At the ML-DFT (r2SCAN) level, the (201) surface of InH3S3O10F4 in Pnma (from the bulk band edges) shows an ionization potential of 8.68 eV.
According to ML-r²SCAN on a learned potential's paths, Sc hopping between interstitial positions in ZrScSe6 in Pm (path: the easiest) has a migration barrier of 0.93 eV.
At the ML-r²SCAN+D3 level, amorphous S0.48As0.3Ge0.12Si0.1 (remark: a learned potential made the glass) shows a formation energy of -0.24 eV/atom.
According to ML-r²SCAN+rVV10, Zn2VO3(PO4) in Cm has a hole mass of 2.24 m_e.